Neural-network predictions for materials that may not exist.

Calculations on the interface of AlxGa1−xSb (x = 0.1875) with In0.125Al0.5625Ga0.3125P (substrate: InP0.875Sb0.125(001)) with ML-HSE06 + SOC (remark: this method failed a lab check) yield a hole barrier from the first layer into the second of 1.0 eV.

Calculations on NbPtSi on a GaN(10-10) substrate with ML-r²SCAN with HSE06 band edges (remark: this method failed a lab check) yield an electron barrier of 0.9 eV.

With ML-DFT-r2SCAN, we obtain for the (31-1) surface of In4Fe2O9 in C2/c an ionization potential of 5.8 eV.

With ML-DFT-r2SCAN, we obtain for the a-SiO2/a-HfO2 interface with Pb–Al oxide interlayer (cation ratio 75:25) (remark: a learned potential made the glass; this method failed a lab check; the HfO2 is largely crystalline) a threshold shift of -0.75 V.

Calculations on a neutral V_{N} center in orthorhombic Ti3MgCeN6 in Cmc21 (nitrogen-rich environment) with ML-DFT-r2SCAN yield a defect formation energy of 0.8 eV.

With ML-r²SCAN+rVV10, we obtain for monoclinic Cr2CoCuTe6 in Cm a plasma frequency of 2.6 eV.

Calculations on orthorhombic Pt2WSi3 in Pmc21 with ML-DFT-r2SCAN yield a plasma frequency of 3.4 eV.

Calculations on trigonal VAl35N36 in P3m1 with ML-DFT-r2SCAN yield a shear modulus of 129 GPa.

Calculations on the (10-2) monoclinic Ga6AsP5 surface in C2 with ML-DFT-r2SCAN yield an ionization potential of 5.5 eV.

With an ML model of the study of a defect (r²SCAN, against HSE06's band edges), we obtain for a H_{i} center in orthorhombic bismuth orthoniobate (remark: further charges may be stable) a defect's formation energy in mid-gap, under the growth that favours it of 0.0 eV.

Calculations on the interface of InAs with In0.25Al0.75As0.875Sb0.125 (substrate: In0.875Ga0.125P(001)) with ML-HSE06 + SOC (remark: this method failed a lab check) yield an electron barrier from the first layer into the second of 1.0 eV.

With ML-DFT-r2SCAN, we obtain for BaFeB in P4/nmm a mean linear thermal expansion at 300 K of 13 ppm/K.